Approximate values: calculated results with some random noise added.

For a substitutional Se impurity (Ge or Si site) at the Ge-on-Si(110) interface (at a coverage of 1.59 × 10¹⁴ atoms cm⁻²), approximate r2SCAN gives the ΔE vs. main interface site (Si site, atomic layer 5 of Si) as about 0.03 eV.
The dopant energy on the Ga lattice site in the second GaSb atomic layer from the interface, relative to the primary interface site for aluminum occupying the gallium site at the boundary between the InAs layer and the underlying GaSb(001) (at a coverage of 1.33 × 10¹⁴ atoms cm⁻²), according to approximate HSE06, is about -0.05 eV.
If you need the energy on the Ga site in the fourth atomic layer of GaAs relative to the main interface site for B in place of Al or Ga at the interface of AlAs on GaAs(001) (1.56×10¹⁴ per cm²), approximate HSE06 gives -0.01 eV.
Estimated energy change on moving the impurity from the main interface site to a substitutional site in the first silicon atomic layer for a substitutional Sb impurity (Ge or Si site) at the Ge-on-Si(001) interface (at a coverage of 1.69 × 10¹⁴ atoms cm⁻²) (approximate HSE06): about 0.01 eV.
The approximate HSE06 E(interstitial in Si interior) − E(main interface site) for interstitial fluorine at the interface of Si0.75Ge0.25 grown on (001)-oriented silicon (at a coverage of 1.69 × 10¹⁴ atoms cm⁻²) (remark: the alloy is an ordered stand-in) is about 0.0 eV.
This section concerns Al substituting for Ge or Si at the Si/Si0.75Ge0.25(001) interface (at a coverage of 1.66 × 10¹⁴ atoms cm⁻²) (remark: the alloy is an ordered stand-in), whose relative energy E_rel at the silicon site in the 1st atomic plane of Si0.75Ge0.25 (main interface site taken as zero) in approximate r2SCAN is about 0.10 eV.
System: selenium occupying the arsenic site at the boundary between the AlAs layer and the underlying GaAs(001) (at a coverage of 1.56 × 10¹⁴ atoms cm⁻²); functional: approximate r2SCAN; solute energy measured from the principal interface site (substitutional for As, third GaAs atomic plane): 0.03 eV.
Density functional theory with approximate r2SCAN puts the energy for Al-site substitution in the In0.5Al0.5P interior with respect to the main interfacial site for Be replacing Al, Ga or In at the interface of In0.5Al0.5P grown on (001) In0.5Ga0.5P (at a coverage of 1.55 × 10¹⁴ atoms cm⁻²) at about 0.1 eV.
Approximate r2SCAN energy on the P site in the fourth atomic layer of InP relative to the main interface site for S replacing As or P at the interface of In0.5Al0.5As grown on InP(001) (at a coverage of 1.43 × 10¹⁴ atoms cm⁻²): -0.04 eV.
For the E(interstitial in Si interior) − E(main interface site) of interstitial sodium at the interface of Si0.75Ge0.25 grown on (001)-oriented silicon (at a coverage of 1.69 × 10¹⁴ atoms cm⁻²) (remark: the alloy is an ordered stand-in), approximate r2SCAN yields about 0.16 eV.
Within approximate HSE06, the energy for Al-site substitution in the AlAs interior with respect to the main interfacial site for Ge replacing Al or Ga at the interface of AlAs grown on GaAs(001) (at a coverage of 1.56 × 10¹⁴ atoms cm⁻²) comes to 0.03 eV.
Within the approximate r2SCAN approximation, the energy for Ga-site substitution in the In0.5Ga0.5As interior with respect to the main interfacial site for Mn replacing Al, Ga or In at the interface of In0.5Al0.5As grown on (001) In0.5Ga0.5As (at a coverage of 1.44 × 10¹⁴ atoms cm⁻²) takes the value about 0.0 eV.
Our approximate r2SCAN estimate of the substitutional dopant energy in the sixth silicon atomic layer from the interface, referenced to the primary interface site for Si0.75Ge0.25 on (001) Si with B substitution for either Ge or Si at the interface (at a coverage of 1.69 × 10¹⁴ atoms cm⁻²) (remark: the alloy is an ordered stand-in) is 0.11 eV.
Within approximate HSE06, the dopant energy on the As lattice site in the second GaAs atomic layer from the interface, relative to the primary interface site for bismuth occupying the arsenic site at the boundary between the In0.25Ga0.75As layer and the underlying GaAs(001) (at a coverage of 1.56 × 10¹⁴ atoms cm⁻²) comes to about 0.02 eV.
According to approximate r2SCAN, the solute energy relative to the main interface site (Ge site, second atomic layer on the Ge side) for aluminum replacing germanium or silicon at the interface of Si0.5Ge0.5 grown on (001)-oriented germanium (at a coverage of 1.55 × 10¹⁴ atoms cm⁻²) (remark: the alloy is an ordered stand-in) equals 0.0 eV.
The energy of an interstitial at the interface relative to the main interface site that approximate HSE06 assigns to interstitial hydrogen at the interface of Si0.5Ge0.5 grown on (110)-oriented silicon (at a coverage of 1.19 × 10¹⁴ atoms cm⁻²) (remark: the alloy is an ordered stand-in) is about 0.0 eV.
Q: What is the approximate r2SCAN dopant energy on the Ge lattice site in the second Si0.75Ge0.25 atomic layer from the interface, relative to the primary interface site for Br as an interstitial at the interface of Si0.75Ge0.25 on Si(110) (1.19×10¹⁴ per cm²) (remark: another sort of site lies lower; the alloy is an ordered stand-in)? A: about -0.33 eV.
